Surrogate-model predictions for possibly hypothetical materials:

Q: What does ML-r2SCAN give for Ir4Ag2ScYO12 [Imma, No. 74]?
A: The estimated band gap is 0.00 eV.

Q: What does ML-r2SCAN give for Cu4In3Mg3Y2 [Amm2, No. 38]?
A: The estimated band gap is 0.00 eV.

Q: What does ML-PBEsol give for Au2MoCu3Fe3 [P4/nmm, No. 129]?
A: The estimated band gap is 0.00 eV.

Q: What does ML-r2SCAN give for Cd3ZnPa2Li6Se12 [R3m, No. 160]?
A: The estimated band gap is 1.29 eV.

Task: estimate the ML-r2SCAN result for Ir3Fe6Ga6Sr2 [P-3m1, No. 164].
Answer: estimated band gap 0.00 eV

Q: What does ML-r2SCAN give for Si9Ni4Pt15 [P63mc, No. 186]?
A: The estimated band gap is 0.00 eV.

Q: What does ML-r2SCANh give for HfGe53 [F-43m, No. 216]?
A: The estimated band gap is 0.77 eV.

Q: What does ML-r2SCAN give for Nb6VSe8 [P-6, No. 174]?
A: The estimated band gap is 0.00 eV.

Q: What does ML-r2SCAN give for Y4GeSiC [Cmcm, No. 63]?
A: The estimated band gap is 0.00 eV.

Q: What does ML-r2SCAN give for IrLu3Ba9O20 [P4/mmm, No. 123]?
A: The estimated band gap is 0.14 eV.

Task: estimate the ML-r2SCAN+rVV10 result for BaGe(PO4)2 [P-3].
Answer: estimated band gap 5.51 eV

Q: What does ML-r2SCAN give for V2Ag5O8 [C2, No. 5]?
A: The estimated band gap is 0.03 eV.

Q: What does ML-r2SCAN give for CrCuSrSe3 [P21/m, No. 11]?
A: The estimated band gap is 0.43 eV.

Q: What does ML-r2SCAN+rVV10 give for GaAlSeS [P1, No. 1]?
A: The estimated band gap is 1.76 eV.

Q: What does ML-r2SCAN+U+rVV10 give for OsTiCl6 [Fdd2, No. 43]?
A: The estimated band gap is 0.93 eV.

Q: What does ML-r2SCAN give for Co3Sc2B3 [P2/m, No. 10]?
A: The estimated band gap is 0.00 eV.